Predictions of a model fitted to DFT for possibly hypothetical materials (not calculations).

| Formula | Space group | System | Method | Remark | Result |
|---|---|---|---|---|---|
| K<sub>3</sub>VS<sub>4</sub> (tripotassium tetrathiovanadate) | #62 | - | ML-HSE06 | - | predicted bandgap energy 2.67 eV |
| InP<sub>0.9375</sub>As<sub>0.0625</sub>/Zn<sub>0.125</sub>Cd<sub>0.1875</sub>Mg<sub>0.6875</sub>Se heterojunction on a (001) InP substrate | - | - | ML-HSE06 + SOC | this method failed a lab check | ΔE<sub>v</sub> (first layer relative to the second layer) 1.02 eV |
| Ba4Zr(PO4)4 | R-3m | P and Zr on each other's sites, charge: 0 | ML-r²SCAN | - | total energy change on exchanging the positions of two nearby atoms 3.14 eV |
| Sr<sub>3</sub>MgZn<sub>2</sub> | #123 | - | ML-r²SCAN | - | bulk elastic modulus 24.7 GPa |
| AlS3 | P21/m | (001) surface | ML-r2SCAN+D4 | - | specific surface energy 0.11 J m⁻² |
| Sr<sub>2</sub>YHfO<sub>6</sub> (112) surface | #14 | - | ML-r²SCAN | - | workfunction 5.83 eV |
| MgMnIrO<sub>6</sub> | #149 | neutral iridium vacancy (VIr), Ir-rich conditions | ML-r2SCAN+U | - | ΔE<sub>f</sub> 7.45 eV |
| Cd<sub>2</sub>CuHgTe<sub>2</sub>Se<sub>2</sub> | #166 | - | ML-r²SCAN | without LO-TO splitting | top zone-centre optical mode 193 cm-1 |